Surrogate-model predictions

We ran surrogate HSE06 on Al on Ga's site next to Cl on As's site in zinc-blende GaAs (remark: shallow levels aren't counted) and found that its thermodynamic +2/0 level above the valence band is 0.9 eV.
We ran ML-HSE06 on a complex of F substituting for O and C substituting for Si at nearest-neighbour separation in zircon (ZrSiO4) (remark: shallow levels aren't counted) and found that its transition level above valence band (+1/-1) is 5.18 eV.
We ran estimated HSE06 on the P_C substitutional defect immediately neighbouring Au at a site normally held by C in 4H-SiC (remark: shallow levels aren't counted) and found that its thermodynamic +2/+1 level above the valence band is 0.57 eV.
We ran surrogate HSE06 on Nb on Si's site next to P on Si's site in sinoite (Si2N2O) (remark: shallow levels aren't counted) and found that its transition level above valence band (-2/-4) is 6.46 eV.
We ran ML-predicted HSE06 on C on O's site next to interstitial Be in α-Al2O3 (remark: shallow levels aren't counted) and found that its transition level above valence band (+2/+1) is 2.2 eV.
We ran surrogate HSE06 on a Li interstitial paired with a N interstitial in diamond cubic Si (remark: shallow levels aren't counted) and found that its +1/0 ionization level above the VBM is 0.17 eV.
When a vacancy left by a missing O atom directly beside the B_Sn substitutional defect in rutile SnO2 [P42/mnm] is calculated with ML-estimated HSE06 (remark: shallow levels aren't counted), the E(+2/+1) − E_VBM is 0.29 eV.
We ran surrogate HSE06 on Na on Hf's site next to a vacancy of Hf in o-HfO2 [Pca21] (remark: shallow levels aren't counted) and found that its ε(-5/-7) referenced to the valence band edge is 2.64 eV.
When the B_N-Ba_B pair in bulk hexagonal BN is calculated with ML-estimated HSE06 (remark: shallow levels aren't counted), the thermodynamic charge transition level (+1/0) from the valence band is 2.21 eV.
We ran ML-HSE06 on a complex of F occupying one O site and one Co atom in an interstitial position at nearest-neighbour separation in Hf0.5Zr0.5O2 in hafnia's polar orthorhombic form, with Hf and Zr in alternate (001) planes (remark: shallow levels aren't counted) and found that its position of the +2/+1 level above the VBM is 4.02 eV.
We ran surrogate HSE06 on a nearest-neighbor pair of Y in place of one Ga atom and Cd replacing a Ga atom in β-Ga2O3 (remark: shallow levels aren't counted) and found that its 0/-1 ionization level above the VBM is 0.95 eV.
When Ta on Zr's site next to interstitial Cu in monoclinic ZrO2 is calculated with ML-estimated HSE06 (remark: shallow levels aren't counted), the ε(+3/+2) referenced to the valence band edge is 2.11 eV.
When the C_O-Lu_In pair in bixbyite In2O3 [Ia-3] is calculated with ML-HSE06 (remark: shallow levels aren't counted), the ε(+4/+2) referenced to the valence band edge is 2.22 eV.
We ran estimated HSE06 on the Be_Sc substitutional defect and the C_O substitutional defect side by side in cubic Sc2O3 (remark: shallow levels aren't counted) and found that its transition level above valence band (+5/+3) is 2.24 eV.
We ran ML-estimated HSE06 on S on the O sublattice and Si at a site normally held by Hf side by side in hafnon, HfSiO4 (remark: shallow levels aren't counted) and found that its location of ε(+2/0) above the valence band edge is 1.98 eV.
We ran ML-HSE06 on an Ag atom occupying a B site next to substitutional Be on the B sublattice in zinc-blende BAs (remark: shallow levels aren't counted) and found that its location of ε(-1/-2) above the valence band edge is 1.11 eV.
When the Se_P-V_Ga complex in zinc-blende GaP is calculated with ML-predicted HSE06 (remark: shallow levels aren't counted), the ε(+1/0) referenced to the valence band edge is 0.04 eV.
When a germanium atom occupying an yttrium site paired with substitutional strontium on the yttrium sublattice in bixbyite Y2O3 is calculated with ML-estimated HSE06 (remark: shallow levels aren't counted), the 0/-2 level relative to the VBM is 3.94 eV.
We ran ML-HSE06 on a complex of substitutional Be on the Si site and a single S atom replacing O at nearest-neighbour separation in α-quartz SiO2 (remark: shallow levels aren't counted) and found that its +2/+1 ionization level above the VBM is 1.48 eV.
We ran ML-predicted HSE06 on P on Si's site next to S on N's site in β-Si3N4 (remark: shallow levels aren't counted) and found that its energy of the +2/0 transition above the valence band top is 2.56 eV.
We ran surrogate HSE06 on an extra, interstitial fluorine atom paired with a hydrogen interstitial in C [Fd-3m] (remark: shallow levels aren't counted) and found that its position of the -1/-2 level above the VBM is 5.04 eV.
When gold on the silicon site next to an extra, interstitial potassium atom in SiGe, ordered as zinc blende (the real alloy is random) is calculated with estimated HSE06 (remark: shallow levels aren't counted), the -1/-2 charge-state transition energy above the VBM is 1.08 eV.